Estimated by a model fitted to DFT

We ran estimated r2SCAN+rVV10 on a CoSi(110)/Cs₂PbCl₆(110) junction (remark: this method failed a lab check: work of separation) and found that its ideal work of separation is 0.9 J m-2.
When a Co₂MnSi(111)/NbAs(101) junction is calculated with estimated r2SCAN+rVV10, the ideal work of separation is 3.6 J m-2.
We ran estimated r2SCAN+rVV10 on a Nb₃B₄(001)/PdCoO₂(011̄5) junction and found that its ideal work of separation is 3.98 J m-2.
When a CaF₂(111)/Mg₂Si(111) junction is calculated with estimated r2SCAN+rVV10, the ideal work of separation is 0.54 J m-2.